Estimates, from a fitted model

compound | ML-estimated band gap [eV]
Na2Nd2Zr3O10 4.96
KNa2H12Ga3 5.77
Cd0.25Ca0.75O 4.29
Eu2AlAgS4 2.02
CdTe0.91Se0.09 1.43
GaSnAsSe 0.74
Rb0.04Li0.96PSe2 1.63
Ag2HC2Se2N2Cl 3.13